Output of a DFT surrogate (not calculations).

Within ML-r²SCAN, the lanthanum gold gallium boride LaAu2GaB (space group P4/nmm) is found to have an imaginary part of the interband dielectric function at 5 eV of 7.80.
the Hf-Mn compound HfMn5 (space group P4/mmm) was studied in ML-r²SCAN, where its imaginary part of the interband dielectric function at 5 eV equals 9.1.
Within ML-r²SCAN, the promethium boride PmB4 (space group P4/mbm) is found to have an imaginary part of the interband dielectric function at 5 eV of 8.8.
Within ML-r²SCAN, the Zr-Pd-Zn compound ZrPdZn (space group Pnma) is found to have an imaginary part of the interband dielectric function at 5 eV of 8.34.
the Ba-Ca-Ac compound Ba3CaAc24 (space group P4/mmm) was studied in ML-r²SCAN, where its imaginary part of the interband dielectric function at 5 eV equals 2.47.
Within ML-r²SCAN, the Y-Rh-Ga compound Y2Rh2Ga (space group Immm) is found to have an imaginary part of the interband dielectric function at 5 eV of 7.06.
BaCa3Mg4Sn3Pd24 (space group P-3) was studied in ML-r²SCAN, where its imaginary part of the interband dielectric function at 5 eV equals 5.13.
Within ML-r²SCAN, WSiRh6 (space group P4/mmm) is found to have an imaginary part of the interband dielectric function at 5 eV of 8.17.
ZrCo2SiB (space group Pc) was studied in ML-r²SCAN, where its imaginary part of the interband dielectric function at 5 eV equals 10.3.
Sc3Al23Ga4Si14Sb28 (space group R3m) was studied in ML-r²SCAN, where its imaginary part of the interband dielectric function at 5 eV equals 10.9.
Within ML-r²SCAN, Ti2In4Si5 (space group Ibam) is found to have an imaginary part of the interband dielectric function at 5 eV of 9.0.
the Lu-Ag-Sn compound LuAgSn (space group P-62m) was studied in ML-r²SCAN, where its imaginary part of the interband dielectric function at 5 eV equals 7.11.
Cu2AgGa8 (space group C2/m) was studied in ML-r²SCAN, where its imaginary part of the interband dielectric function at 5 eV equals 3.84.
the La-Mg compound La4Mg (space group Cmme) was studied in ML-r²SCAN, where its imaginary part of the interband dielectric function at 5 eV equals 3.12.
the niobium ruthenium oxide Nb2Ru3O3 (space group Pmmm) was studied in ML-r²SCAN, where its imaginary part of the interband dielectric function at 5 eV equals 8.7.
the cobalt hafnium antimonide CoHfSb2 (space group Pmmn) was studied in ML-r²SCAN, where its imaginary part of the interband dielectric function at 5 eV equals 12.1.